Within ML-DFT-HSE06, substitutional Si on the N site in sodalite-type Mg₄P₆N₁₂S (remark: further charges may be stable) is found to have a (0/-1) defect level above the top of the valence band of 4.05 eV. SnIn₄Te₇ (space group Pmn2₁, orthorhombic) was studied in ML-DFT-HSE06, where its predicted bandgap energy equals 1.62 eV. Within ML-DFT-r2SCAN, amorphous Hf45Si34Ta21 oxide (remark: a learned potential made the glass) is found to have a static dielectric constant ε_0 of 11.4. melt-quenched amorphous Ge₁₇.₉Ta₁₀.₉Y₃.₂O₆₇.₉ was studied in ML-DFT-r2SCAN (remark: a learned potential made the glass), where its predicted E_g including tail states equals 3.85 eV. Within ML-DFT-r2SCAN, LiK₂RbGe₃Si(012) (space group P2₁2₁2₁, orthorhombic) is found to have a surface energy of 0.33 J/m2. Within ML-HSE06 with spin–orbit coupling, GaSb/In0.3125Al0.6875As on GaAs(001) (remark: this method failed a lab check) is found to have a conduction band step from GaSb to In₀.₃₁₂₅Al₀.₆₈₇₅As of 0.04 eV. Within ML-r2SCAN+rVV10 with HSE06 band edges, bismuth (0001) on Sr-terminated strontium hafnate (010) (orthorhombic perovskite structure) is found to have an n-type SBH of 3.57 eV. Within ML-r2SCAN+rVV10 with HSE06 band edges, CuPd(110) on Ta3N5(011) (pseudobrookite structure) is found to have an n-type SBH of 0.33 eV. Within ML-r2SCAN+rVV10, averaged at 300 K, Mo₂AlKO₈ (space group P3̄m1, trigonal) is found to have an average hole effective mass of 2.56 mₑ. Ge₁₀H₁₀Br₂N₆O₂Zn (space group P2₁/m, monoclinic) was studied in ML-r2SCAN+rVV10, where its hole effective mass m_h* equals 1.89 mₑ. the silicon ditelluride (0001)/lead sulfide (110) interface was studied in ML-r2SCAN+rVV10 (remark: this method failed a lab check), where its work of separation per unit area equals 0.34 J/m2. A neutral Cu vacancy in Cu₂TeS₃ (space group Cc, monoclinic) (Cu-rich conditions) was studied in ML-DFT-r2SCAN, where its formation energy E_f equals 0.51 eV.